Estimates from a network trained on simulations for possibly hypothetical materials

ML-r²SCAN+rVV10 predicts that monoclinic La6Nd2BiTe3 (C2/m, #12) has a plasma frequency of 2.35 eV.